Machine-learning estimates for possibly hypothetical materials (not calculations).

Compound & Symmetry & Case & Functional & Remark & Result \\
\hline
FNa5O16Pr4Si4 & I-4 & N on the O site & ML-hybrid DFT (HSE06) & further charges may be stable; 4f levels left out & (-/0) acceptor level above the valence band 2.52 eV \\
Au3Hg7(411) & Im-3m & - & ML-DFT (r2SCAN) & - & electron work function 4.24 eV \\
Np2ScSe6Tl3 & R-3 & - & ML-r2SCAN+rVV10 & - & average electron effective mass 1.91 m₀ \\
AlCa3O7Sb & I4mm & - & ML-hybrid DFT (HSE06) & - & heat of formation -2.62 eV atom⁻¹ \\
AlB16Cr4Mn3(20-21) & P3m1 & - & ML-DFT (r2SCAN) & - & γ_surf 2.34 J m⁻² \\
C15H18N2 & P-1 & - & ML-G0W0 with spin-orbit coupling & - & predicted energy gap 5.06 eV \\
Sb4V3 & I4/mmm & - & ML-r2SCAN+rVV10 & - & predicted energy gap 0.00 eV \\
As2O9RuSr2 & Cc & - & ML-DFT (r2SCAN) & - & average electron effective mass 6.4 m₀ \\
HfZn2(10-12) & P6/mmm & - & ML-DFT (r2SCAN) & - & γ_surf 1.83 J m⁻² \\
GdScO3 (gadolinium scandate) & P63cm & - & ML-HSE06, on the structure from r2SCAN & - & HSE06 electronic dielectric constant 3.84 \\
SbCoO4 & Cmcm & (010) surface, from the bulk band edges & ML-DFT (r2SCAN) & - & ionization energy 8.45 eV \\
IrSn2Te2 & Fm-3m & - & ML-r2SCAN+rVV10 & - & predicted energy gap 0.00 eV \\